About these data: all values are estimated by a machine-learned model of the named method and are neither calculated nor measured. Some random noise has been added.

The entry for the Ni(001)/spinel-type MgGa2O4(001) boundary decorated with B at a coverage of 0.60 ML (remark: not checked against measurements) records the ML-r2SCAN film-substrate work of separation (including relaxation, with the impurity remaining on the surface where it is more stable) as about 1.5 J/m².
In this work, the relaxed separation energy per unit area for an overlayer of Rh(111) on La2SiO5(100) (X1 oxyorthosilicate structure) with 9.5 Cl atoms per square nanometre at the buried interface (remark: not checked against measurements) at the ML-r2SCAN level is 0.4 J/m2.
The ML-r2SCAN prediction for the relaxed separation energy per unit area of Na(110) on LaAlO3(10-10) (rhombohedral perovskite structure) with 1.1e15 B atoms per square centimetre trapped beneath the film (remark: not checked against measurements) is 1.3 J/m².
This section concerns In(101) deposited over 9.3e14 Zr atoms per square centimetre on MoSi-ended A15-type Mo3Si(001) (remark: this method has passed no lab check, and failed one on pairs that react), whose relaxed separation work (lower of the values for leaving the impurity on the film or on the substrate) in ML-r2SCAN+rVV10 is 2.4 J/m².
In the ML-r2SCAN description of the CuAu(101)/tetragonal zirconia-type HfO2(101) interface with 1/4 ML of O (remark: not checked against measurements), the relaxed separation work (lower of the values for leaving the impurity on the film or on the substrate) is 0.8 J/m2.
For the Cu(111)/WO3(010) (monoclinic tungsten trioxide structure) interface with a sheet density of 9.0e14 O atoms per cm² (remark: this method failed a lab check: a work of adhesion's change between two substrates), the ML-r2SCAN+rVV10 work of separation (relaxed separated slabs minus the joined interface, per unit area, with the impurity on its preferred side) is about 0.3 J/m².
Note on Na(110) on N-ended ε-TaN-type TaN(11-21) with 2.9 Mg atoms per square nanometre where the two meet (remark: this method has passed no lab check, and failed one on pairs that react): work of adhesion (energy per area to part the interface into relaxed surfaces, leaving the impurity where the energy is lower) with ML-r2SCAN+rVV10 is 1.05 J/m².
Based on ML-r2SCAN+rVV10, the relaxed separation work (lower of the values for leaving the impurity on the film or on the substrate) for the In(101)/Al-ended 211 MAX-type Ta2AlC(0001) interface with 6.1 atoms of H per square nanometre (remark: this method has passed no lab check, and failed one on pairs that react) is estimated at 1.21 J/m².
Our ML-r2SCAN estimate of the relaxed adhesion energy (work per area to split the interface, minimized over which surface keeps the impurity) for a layer of In(101) on a substrate of B-ended TaB2(0001) (aluminium diboride structure) with Mn at 0.88 monolayer coverage sandwiched between them (remark: not checked against measurements) is 2.3 J/m2.
Applied to the Ti(0001)/rhombohedral trifluoride-type AlF3(10-10) stack with S at 2.5 atoms per nm² between the layers (remark: this method failed a lab check: a work of adhesion's change between two substrates), ML-r2SCAN+rVV10 gives the work of separation (relaxed, with the impurity staying on whichever surface gives the lower energy) as 1.1 J/m².
The ML-r2SCAN data give the relaxed work of separation (impurity left on the energetically preferred surface) for the Au(001)/TiSi(110) (FeB structure) interface with a sheet density of 9.9e14 S atoms per cm² (remark: not checked against measurements) as 0.2 J/m².
Modelling NiAl(110) on β-YF3-type YF3(010) with O at a coverage of 0.12 ML trapped beneath the film (remark: not checked against measurements) with ML-r2SCAN, one finds that the work of adhesion (energy per area to part the interface into relaxed surfaces, leaving the impurity where the energy is lower) is 0.5 J/m².
